1. film of hexagonal Dy(0001) on tetragonal Zr$_{3}$GeO$_{8}$(101): ML-r²SCAN+rVV10 with HSE06 band edges (remark: this method failed a lab check; 4f levels left out) electron barrier 0.86 eV
2. YCr [Pm-3m], (221) surface: ML-DFT-r2SCAN work function 3.13 eV
3. orthorhombic RuAl$_{2}$(001) on an orthorhombic Au$_{2}$O$_{3}$(010) substrate: ML-r²SCAN+rVV10 (remark: this method failed a lab check) work of separation 4.93 J/m²
4. monoclinic Fr$_{2}$CuBr$_{8}$ [#12]: ML-r²SCAN+rVV10 electron effective mass 2.9 m_e
5. trigonal Cu$_{2}$MgTe$_{2}$ [#164]: ML-DFT-r2SCAN shear modulus 24.0 GPa
6. tetragonal AlIn$_{5}$As$_{2}$P$_{4}$ [#82], aluminum-site vacancy, in the growth that favours it most: ML-r²SCAN with HSE06 band edges (remark: further charges may be stable) formation energy with Fermi level in mid gap 2.47 eV
7. SiO$_{2}$(100) [I-42d]/orthorhombic SrSnO$_{3}$(010) interface: ML-r²SCAN+rVV10 with HSE06 band edges valence offset (film less substrate) -1.55 eV
8. (130)-oriented orthorhombic ScMg$_{2}$Sn$_{2}$ surface [#63]: ML-DFT-r2SCAN surface energy 0.77 J/m2
9. ScTi2Cu2 [I4/mmm]: ML-DFT-r2SCAN plasma frequency 3.42 eV
10. 4H-SiC channel with an amorphous Zr$_{0.9}$Be$_{0.1}$O$_{1.9}$ dielectric: ML-r²SCAN with hybrid band edges (remark: a learned potential made the glass; this method failed a lab check) electron barrier 0.37 eV
11. monoclinic ZnGa$_{4}$MoO$_{10}$ [#9]: ML-DD-r²SCANH with spin-orbit coupling estimated band gap 4.50 eV
12. GaN channel with an amorphous Al$_{0.9}$Y$_{0.1}$O$_{1.5}$ dielectric: ML-r²SCAN with hybrid band edges (remark: a learned potential made the glass; this method failed a lab check) electron barrier 2.41 eV